Learned estimates of DFT results for materials that may not exist:

At the ML-r²SCAN+rVV10 with HSE06 band edges level, Ag(001) on Y2O3(110) shows an electron barrier of 2.64 eV. At the ML-r²SCAN+rVV10 level, amorphous Hf0.8Al0.2O0.853N0.698 (remark: a learned potential made the glass) shows a formation energy of -2.70 eV/atom. At the ML-DFT-r2SCAN level, rhombohedral RbCa2Nb3O10 (rubidium calcium niobate) (R3, rhombohedral) (at T = 300 K) shows an isotopically pure lattice thermal conductivity of 2.75 W/(m K). According to ML-r²SCAN+U and HSE06, monoclinic Bi12 O39 P6 V3 Zn1 (P2/m, monoclinic) has a static dielectric constant of 30.8. At the ML-r²SCAN+U level, the (11-20) face of rhombohedral silver yttrium oxide (AgYO2) (R-3m, rhombohedral) (from the bulk band edges) shows an ionization energy of 4.69 eV. According to ML-DFT-r2SCAN, trigonal Eu1 O6 Rb3 Sb2 (P-3m1, trigonal) has a mean lattice thermal conductivity with one isotope of each element at 300 K by the Boltzmann equation in r2SCAN of 1.96 W/(m K). At the ML-r²SCAN+U+rVV10 level, monoclinic Br24 Cd10 Cl16 Mn5 Sr5 (Cm, monoclinic) shows a mean electron effective mass of 0.40 m_e. At the ML-r²SCAN+rVV10 level, amorphous (Al2O3)0.651(B2O3)0.236(CaO)0.113 (remark: a learned potential made the glass) shows a Young's modulus of 119 GPa. According to ML-r²SCAN+rVV10, tetragonal neodymium bismuth telluride (Nd5Bi4Te) (I4/m, tetragonal) has a plasma frequency of 3.06 eV. According to ML-DFT-r2SCAN, a WIr/Si(111) stack has an interface energy of -0.07 J/m². According to ML-r²SCAN+rVV10, amorphous (ZnO)0.9(HfO2)0.1 (remark: a learned potential made the glass) has a density of 6.13 g/cm³. At the ML model of a dielectric-dependent hybrid with spin–orbit coupling level, a β-Ga0.5Al1.5O3/β-In0.25Al0.75GaO3 heterostructure, coherently strained to (−201)-oriented β-Al0.75Ga1.25O3 (remark: this method failed a lab check) shows an electron barrier from the first layer into the second of -0.76 eV. According to ML-HSE06 with spin–orbit coupling, a CdS/Ga0.8125Al0.1875As heterostructure, coherently strained to (001)-oriented In0.0625Ga0.9375P (remark: this method failed a lab check) has an electron barrier from the first layer into the second of 0.89 eV. According to ML-HSE06 with spin–orbit coupling, an In0.625Al0.375As0.5625P0.4375/GaAs heterostructure, coherently strained to (001)-oriented AlAs (remark: this method failed a lab check) has an electron barrier from the first layer into the second of -0.14 eV. At the ML-DFT-r2SCAN level, the (-121) face of triclinic Cu1 Ge1 S3 Y1 (P1, triclinic) (from the bulk band edges) shows an ionization energy of 5.20 eV. According to ML-DFT-r2SCAN, the (211) surface of Tl2Si3O7 (P-421m) has a surface energy of 0.81 J/m2.